Surrogate-model predictions

Crystal	Space group	Case	Method	Remark	Result
monoclinic hafnium oxide	-	complex of a substitutional manganese impurity at the hafnium site and a substitutional aluminum impurity at the hafnium site (Mn_Hf–Al_Hf)	ML-hybrid DFT (HSE06)	-	binding energy Eb (Al_Hf^-1 + Mn_Hf^-3 ⇌ (Al_Hf-Mn_Hf)^-4, positive = bound) -0.22 eV
4H-silicon carbide	P63mc	complex of a substitutional selenium impurity at the silicon site and a substitutional boron impurity at the silicon site (Se_Si–B_Si)	estimated hybrid DFT (HSE06)	shallow levels aren't counted	acceptor ionization energy (0/-1) 2.6 eV